At the ML-r2SCAN+rVV10 with HSE06 band edges level, a trigonal HfTe$_{2}$(0001) contact on orthorhombic SiS$_{2}$(100) (remark: this method failed a lab check) shows an n-type barrier height of 1.78 eV.
According to ML-r2SCAN with HSE06 band edges, an interstitial H atom in MgSb$_{2}$O$_{4}$ (P4$_{2}$/mbc) (in the growth that favours it most) (remark: further charges may be stable) has a defect formation energy E^f for a mid-gap Fermi level of 0.75 eV.
According to ML-r2SCAN meta-GGA, a neutral O-site vacancy in Sc$_{2}$SiO$_{5}$ (C2/c) (O-rich) has a formation energy of 6.01 eV.
According to ML-r2SCAN with HSE06 band edges, Cl on O's site in BaGeTeO6 (P-6c2) (remark: further charges may be stable) has an E(+/0) - E$_{VBM}$ of 3.78 eV.
At the ML-r2SCAN+rVV10 level, Fm-3m BaSe(100) on Pm-3m VIr3(110) (remark: this method failed a lab check) shows a work of separation per unit area of 1.73 J/m².
According to ML-r2SCAN+D4, the (01$\bar{1}$1) face of Ba$_{2}$C (P$\bar{3}$m1) has a work function φ of 2.27 eV.
According to ML-r2SCAN meta-GGA, Zn$_{2}$Cr$_{3}$Ga$_{3}$Si$_{3}$Ag$_{3}$ (Pm) has a shear modulus G of 43.7 GPa.
According to ML-r2SCAN+rVV10, rhombohedral LaCuO$_{2}$(01$\bar{1}$2) grown on monoclinic CaGa$_{4}$O$_{7}$(20$\bar{1}$), lattice match 2 (remark: this method failed a lab check) has a work of separation per unit area of 1.50 J/m².